Estimates, from a fitted model

Columns: ML-estimated point of fusion [K]; ML-estimated formation enthalpy [eV/atom]; ML-estimated bulk modulus [GPa]; ML-estimated Debye θ [K]; ML-estimated average volume per atom [Å³]
holmium manganese bromide (Ho2MnBr8), 900 -1.9 18.9 144 31.7
potassium tin iodide (KSn2I5), 617 -0.78 13.7 117 38.8
potassium lanthanum bromide (K3LaBr6), 895 -2.1 14.3 146 36.8
CrPd2 intermetallic, 1724 -0.11 166 334 14.37
cesium rubidium mercury iodide (Cs0.9Rb0.1HgI3), 603 -0.9 11.9 95.2 46.1
Ti0.55Mn2.45 intermetallic, 1491 -0.18 123 446 13.00
GaZn2 intermetallic, 528 -0.05 74 309 16.10
europium magnesium titanium oxide (Eu4Mg3Ti10O29), 1987 -3.4 179 544 11.48